Within ML-r2SCAN+rVV10, C16H24N6O8 (P-1) is found to have a cohesive energy of 4.67 eV/atom.

C20H32O6 (C2) was studied in ML-r2SCAN+rVV10, where its cohesive energy equals 4.56 eV/atom.

In2Ge2Sb6As4Pd21Pt (C2/m) was studied in ML-DFT-r2SCAN, where its cohesive energy equals 4.05 eV/atom.

N22H30O4Se2Si2 (P-1) was studied in ML-r2SCAN+rVV10, where its cohesive energy equals 3.78 eV/atom.

In2MnKP3 (Ama2) was studied in ML-DFT-r2SCAN, where its cohesive energy equals 3.18 eV/atom.

Within ML-DFT-r2SCAN, AlCo2InO6 (P-1) is found to have a cohesive energy of 5.15 eV/atom.

BaB2Se2S6 (P-1) was studied in ML-r2SCAN+rVV10, where its cohesive energy equals 4.20 eV/atom.

Within ML-r2SCAN+rVV10, Co2SbTe2As (Pmc21) is found to have a cohesive energy of 3.59 eV/atom.